Surrogate-model predictions for real and hypothetical materials.

- AmBr2 (#36): ML-HSE06 hybrid DFT estimated band gap 1.94 eV
- Co8MoS8 (#225), Co_Mo + Mo_Co antisite pair, charge: 0: ML-r2SCAN meta-GGA energy to exchange two nearby atoms 2.27 eV
- largely disordered LaW on a-ZrO2, with 4.5 O/nm² at the interface: ML-r2SCAN meta-GGA (remark: a learned potential made the glass; this method failed a lab check) effective work function 3.39 eV
- monolayer PtS2 on TiTe2: ML-r²SCAN+rVV10 unrelaxed work of separation 0.27 J/m²